Estimated by a model fitted to DFT

Task: estimate the surrogate r2SCAN result for the Ta interstitial with charge +1 in ZnSe (zinc-blende).
Answer: activation energy for migration 1.16 eV

Q: What does ML-HSE06 give for the Sr_Si-V_Si pair, q = +2 in SiC (P63mc) (4H)?
A: The migration barrier is 5.04 eV.

Q: What does estimated r2SCAN give for the Co interstitial, q = 0 in ZnS (F-43m) (zinc-blende)?
A: The migration barrier is 0.41 eV.

Task: estimate the surrogate r2SCAN result for interstitially diffusing In with charge +3 in HfO2 (monoclinic).
Answer: migration enthalpy 2.33 eV

Q: What does ML-estimated HSE06 give for migration of interstitial Mo in ZnO (P63mc) (wurtzite, charge +2)?
A: The migration enthalpy is 1.17 eV.

Task: estimate the ML-estimated r2SCAN result for Mn migration by the interstitial mechanism in LaAlO3 (R-3c) (rhombohedral, charge 0).
Answer: activation energy for migration 1.23 eV

Q: What does surrogate r2SCAN give for the -5 state of vacancy-assisted Fe on Zr sites (with V_Zr) in ZrO2 (P21/c) (monoclinic)?
A: The migration energy is 2.4 eV.

Q: What does estimated r2SCAN give for the -2 state of S substituting Te and migrating via a Te vacancy in CdTe (zinc-blende)?
A: The hopping barrier for long-range diffusion is 2 eV.